Estimates for ideal, clean interfaces

With ML-estimated r2SCAN+rVV10, we obtain for lanthanum(001) in contact with zinc oxide (10−10) (wurtzite type) (remark: this method failed a lab check: a work of adhesion's change between two substrates) a work of separation of 1.86 J/m². Calculations on a Pnma IrGe(011)/Cmc2_1 Mg2PN3(100) junction with ML-estimated r2SCAN+rVV10 (remark: this method failed a lab check: work of separation) yield a work of separation of 1.61 J/m². With ML-estimated r2SCAN+rVV10, we obtain for R-3m KLaS2(0001) on I4/mmm Cs2HgO2(101) a work of separation of 0.78 J/m². With ML-estimated r2SCAN+rVV10, we obtain for a P4_2/mnm manganese(II) fluoride (100)/F-43m beryllium telluride (110) junction a work of separation of 0.73 J/m². With ML-estimated r2SCAN+rVV10, we obtain for a Fm-3m vanadium dihydride (111)/P6_3/m silicon nitride (10-10) junction (remark: this method failed a lab check: work of separation) a work of separation of 2.17 J/m². Calculations on P63mc CdSe(10-10) on F-43m BeSe(111)A with ML-estimated r2SCAN+rVV10 yield a work of separation of 0.56 J/m². With ML-estimated r2SCAN+rVV10, we obtain for an I4/mcm ditungsten boride (001)/Fm-3m lanthanum nitride (100) junction (remark: this method failed a lab check: work of separation) a work of separation of 3.45 J/m². Calculations on a Pbcn aluminum tantalate (010)/P2/c magnesium tungstate (010) junction with ML-estimated r2SCAN+rVV10 yield a work of separation of 1.86 J/m². With ML-estimated r2SCAN+rVV10, we obtain for a P6_3/mmc titanium silicon carbide (0001)/P6_3/mmc ruthenium(0001) junction a work of separation of 5.28 J/m². With ML-estimated r2SCAN+rVV10, we obtain for Ni(111) on Si-ended Mo5Si3(110) (W5Si3 structure) (remark: this method has passed no lab check, and failed one on pairs that react) a work of separation of 4.47 J/m². Calculations on P6/mmm ScB2(11-20) on C2/m Gd3BiO3(001) with ML-estimated r2SCAN+rVV10 (remark: this method failed a lab check: work of separation) yield a work of separation of 1.57 J/m². With ML-estimated r2SCAN+rVV10, we obtain for Pm-3m SrTl(100) on Fm-3m BaS(100) (remark: this method failed a lab check: work of separation) a work of separation of 0.56 J/m². With ML-estimated r2SCAN+rVV10, we obtain for a C2/m cobalt monogermanide (001)/I4/mmm Y2BiO2(001) junction a work of separation of 2.62 J/m². Calculations on a P6_3/mmc Ta4AlC3(0001)/Pnma yttrium orthoaluminate (110) junction with ML-estimated r2SCAN+rVV10 (remark: this method failed a lab check: work of separation) yield a work of separation of 1.97 J/m². Calculations on a P6_3/mmc niobium diselenide (0001)/P4_2/mnm tantalum dioxide (101) junction with ML-estimated r2SCAN+rVV10 yield a work of separation of 1.24 J/m². Calculations on a P6_3/mmc ZrNi3(10-10)/P2_1/m molybdenum ditelluride (001) junction with ML-estimated r2SCAN+rVV10 yield a work of separation of 1.58 J/m².